Values estimated by a neural network for possibly hypothetical materials (not calculations):

According to ML-r²SCAN, the (10-10) surface of Lu2O2S [P-3m1] has a predicted surface electronic gap of 3.1 eV.